These calculated values have been blurred a little, so none is exact.

Approximate r2SCAN meta-GGA | substitutional Mg on the Ge site at the GaAs/Ge(110) interface (1.46×10¹⁴ per cm²) | ΔE vs. main interface site (substitutional, Ge atomic layer 4) | about 0.4 eV
If you need the energy for Si-site substitution in the second Si₀.₇₅Ge₀.₂₅ atomic layer with respect to the main interfacial site for Be in place of Ge or Si at the interface of Si on Si0.75Ge0.25(001) (1.66×10¹⁴ per cm²) (remark: the alloy is an ordered stand-in), approximate r2SCAN meta-GGA gives about -0.04 eV.
At the approximate r2SCAN meta-GGA level, the energy on the substitutional site in the first atomic layer of Ge relative to the main interface site for F in an interfacial interstitial site of the Ge-on-Si(111) heterostructure (1.95×10¹⁴ per cm²) (remark: another sort of site lies lower) is about -0.2 eV.
Here the energy for Ga-site substitution in the second In₀.₅Ga₀.₅As atomic layer with respect to the main interfacial site for the Sn-for-Ga or Sn-for-In substitution at the heterointerface of In₀.₅Ga₀.₅As on (001)-oriented InP (1.43×10¹⁴ per cm²) is given by approximate r2SCAN meta-GGA as 0.14 eV.
The ΔE (substituting for Ga in bulk GaAs, relative to the main interface site) that approximate r2SCAN meta-GGA assigns to the Al-for-Ga or Al-for-In substitution at the heterointerface of In₀.₂₅Ga₀.₇₅As on (001)-oriented GaAs (1.56×10¹⁴ per cm²) is 0.0 eV.
The entry for substitutional Al on the Ge site at the GaAs/Ge(110) interface (1.46×10¹⁴ per cm²) records the approximate r2SCAN meta-GGA energy on the substitutional site in the interior of Ge relative to the main interface site as 0.2 eV.
